In place of calculations or measurements, all entries below give a machine-learned model's estimate of what the named method would yield. Some random noise has been added.

The predicted relaxed work of separation (cost per unit area of detaching the film, with the impurity on the more favourable face) for Zn(0001) on TiO2(110) (rutile structure) with 6.5 Cr atoms per square nanometre trapped beneath the film (remark: this method failed a lab check: a work of adhesion's change between two substrates), using ML-estimated r2SCAN+rVV10, is 1.82 J/m2.
According to ML-estimated r2SCAN, the relaxed separation energy per unit area for YF3(001) (β-YF3 structure) covered first with S at 11.5 atoms per nm² and then with Ag(111) (remark: not checked against measurements) equals 0.11 J/m2.
The entry for NiAl(110) in contact with Mo5Si3(101) (W5Si3 structure) across an interface containing 6.7 atoms of Cl per square nanometre (remark: not checked against measurements) records the ML-estimated r2SCAN interfacial work of separation (both surfaces relaxed, impurity retained by the one that binds it more strongly) as 0.01 J/m2.
In ML-estimated r2SCAN+rVV10, the work of separation associated with the Ga(010)-on-MgF2(100) (rutile structure) interface carrying an amount of O equivalent to 1.36 ML (remark: this method failed a lab check: a work of adhesion's change between two substrates) is 0.8 J/m2.
We report the ML-estimated r2SCAN work of adhesion (energy per area to part the interface into relaxed surfaces, leaving the impurity where the energy is lower) for an overlayer of CuAu(101) on tugarinovite-type WO2(100) with C at a dose of 1.2e15 cm^-2 at the buried interface (remark: not checked against measurements) as 0.8 J/m2.
For Mo(110) on Ta3N5(110) (pseudobrookite structure) with 0.19 ML of Si where the two meet (remark: not checked against measurements), the ML-estimated r2SCAN relaxed separation work is 1.55 J/m².
If you need the relaxed separation work for Ca(001) bonded to B-ended aluminium diboride-type ZrB2(0001) with S impurities at 4.8e14 cm⁻² in between (remark: this method has passed no lab check, and failed one on pairs that react), ML-estimated r2SCAN+rVV10 gives 3.2 J/m2.
For the V(110)/YOF(0001) (rhombohedral oxyfluoride structure) interface with F at 12.1 atoms per nm² (remark: not checked against measurements), the ML-estimated r2SCAN work of separation (relaxed, with the impurity staying on whichever surface gives the lower energy) is 0.10 J/m2.
The short answer is that the ML-estimated r2SCAN relaxed adhesion energy (work per area to split the interface, minimized over which surface keeps the impurity) for C-ended WC(0001) (tungsten carbide structure) coated with Ag(111), with 1.2e15 Cl atoms per square centimetre at the boundary (remark: not checked against measurements) is 0.1 J/m2.
For Rh(111) on PtSi(011) (MnP structure) with 5.1e14 N atoms per square centimetre trapped beneath the film (remark: not checked against measurements), ML-estimated r2SCAN gives the work of separation (relaxed separated slabs minus the joined interface, per unit area, with the impurity on its preferred side) as about 1.8 J/m².
